Read every value below as a machine-learned estimate of what the stated method would give, not as a calculation or measurement. Some random noise has been added.

The ML-predicted r2SCAN data give the segregation energy for an interface between ZrGe2 and Ge(001) containing the W_i defect (remark: an idealized interface) as -4.1 eV.
The pair dissociation energy (energy needed to split the neutral pair into isolated neutral defects) for interstitial Ni paired with one Pd atom in an interstitial position at nearest-neighbour distance in SiGe, according to ML-predicted HSE06, is 0.75 eV.
Based on ML-predicted HSE06, the stepwise interstitial binding energy for the W_i defect added to the SiV cluster in germanium (remark: all defects neutral) is estimated at 3.69 eV.
This section concerns the Cr(110)/Ta2C(01-12) (anti-CdI2 structure) boundary decorated with F at a dose of 7.4e14 cm^-2 (remark: this method has passed no lab check, and failed one on pairs that react), whose interfacial work of separation (both surfaces relaxed, impurity retained by the one that binds it more strongly) in ML-predicted r2SCAN+rVV10 is about 1.7 J/m².
Going by ML-predicted HSE06, the association energy (energy released on pairing, with all species neutral) for the Ni_Si substitutional defect paired with Zr at an interstitial site at nearest-neighbour distance in Si should be 2.01 eV.
With ML-predicted HSE06, the neutral complex binding energy for a single Te atom replacing O immediately neighbouring Ru at a site normally held by Ti in rutile TiO2 is 2.02 eV.
If you need the bulk-to-interface segregation energy for the Na interstitial in the interfacial region of CoSi/Ge(001) (remark: an idealized interface), ML-predicted r2SCAN gives -2.1 eV.
Note on the nearest-neighbour configuration of a single C atom replacing O and Al on the Hf sublattice in hafnon, HfSiO4: binding energy (neutral pair relative to its separate neutral parts, positive if bound) with ML-predicted HSE06 is 2.7 eV.
The value we adopt for the ML-predicted r2SCAN work of separation (relaxed, with the impurity staying on whichever surface gives the lower energy) of Cu(111)/NiGe(111) (MnP structure) with Zr at an areal density of 7.4 nm^-2 between film and substrate (remark: not checked against measurements) is about 2.45 J/m2.
ML-predicted HSE06 puts the binding energy (drop in energy from two distant neutral defects to one neutral pair) for the first-neighbour pair formed by one P atom in place of a host O atom and interstitial Fe in litharge-type SnO at 1.07 eV.
[ML-predicted HSE06] The pair stabilization energy (energy saved by combining two neutral defects into a neutral complex) for the Se vacancy immediately neighbouring an interstitial C atom in bulk 2H-WSe2 is 2.7 eV.
In the case of the Cu(001)/TiSi-ended Mn5Si3-type Ti5Si3(10-11) junction incorporating 9.0 atoms of B per square nanometre (remark: not checked against measurements), the film-substrate work of separation (including relaxation, with the impurity remaining on the surface where it is more stable) from ML-predicted r2SCAN is about 2.5 J/m².
The predicted relaxed interfacial work of separation for the Pt(111)/wurtzite-type ZnO(11-20) boundary decorated with O at a dose of 9.2e14 cm^-2 (remark: not checked against measurements), using ML-predicted r2SCAN, is 0.41 J/m2.
For N at an interstitial site at the plane of contact between ZrSi2 and Si(110) (remark: an idealized interface), we find the ML-predicted r2SCAN interfacial segregation energy to be about -2.2 eV.
Question: For the C_Si substitutional defect located at the Si(001)/Co boundary (remark: an idealized interface), what is the interface segregation energy (lowest-energy interface site minus semiconductor bulk site) in ML-predicted r2SCAN? Answer: -0.8 eV.
